Estimates for ideal, clean interfaces

{"compound": "orthorhombic MoGe₂(001) on a β-Li₃Sb(110) substrate", "method": "ML-estimated r2SCAN+rVV10", "remark": "this method failed a lab check: work of separation", "work of separation [J/m²]": 1.87}
{"compound": "hexagonal Tc(0001) on an orthorhombic ScGe(001) substrate", "method": "ML-estimated r2SCAN+rVV10", "work of separation [J/m²]": 3.24}
{"compound": "Pnma Nb2C(100) on Pm-3m YZn(100)", "method": "ML-estimated r2SCAN+rVV10", "work of separation [J/m²]": 3.3}
{"compound": "Fm-3m Rh2P(110) on Pca21 CoAsS(010)", "method": "ML-estimated r2SCAN+rVV10", "remark": "this method failed a lab check: work of separation", "work of separation [J/m²]": 1.75}
{"compound": "Pm-3m Ni3Si(110) on I-42d AgInSe2(110)", "method": "ML-estimated r2SCAN+rVV10", "remark": "this method failed a lab check: work of separation", "work of separation [J/m²]": 2.2}
{"compound": "L12 ThRh₃(111) on a cubic ZrRh₃(111) substrate", "method": "ML-estimated r2SCAN+rVV10", "work of separation [J/m²]": 4.49}
{"compound": "Cmcm TaB(010) on P213 RuSi(110)", "method": "ML-estimated r2SCAN+rVV10", "remark": "this method failed a lab check: work of separation", "work of separation [J/m²]": 5.11}
{"compound": "Ag(001) on BaWO4(001) (scheelite structure)", "method": "ML-estimated r2SCAN+rVV10", "remark": "this method failed a lab check: a work of adhesion's change between two substrates", "work of separation [J/m²]": 0.5}
{"compound": "cubic Laves phase PrMg₂(110) on a fcc Cu(111) substrate", "method": "ML-estimated r2SCAN+rVV10", "work of separation [J/m²]": 2.56}
{"compound": "trigonal Te(10-10) on an orthorhombic Sc₂S₃(001) substrate", "method": "ML-estimated r2SCAN+rVV10", "work of separation [J/m²]": 0.38}
{"compound": "cubic SrZrO₃(110) on a rhombohedral RbErS₂(10-14) substrate", "method": "ML-estimated r2SCAN+rVV10", "work of separation [J/m²]": 0.84}
{"compound": "film of Al(111) on Ga₂O₃(0001) (corundum type)", "method": "ML-estimated r2SCAN+rVV10", "remark": "this method failed a lab check: a work of adhesion's change between two substrates", "work of separation [J/m²]": 1.69}